Predictions of a model fitted to DFT for possibly hypothetical materials (not first-principles results).

compound  space group  functional  ε(0)
YCuHfS4  Imma  ML-r2SCAN+rVV10  22.8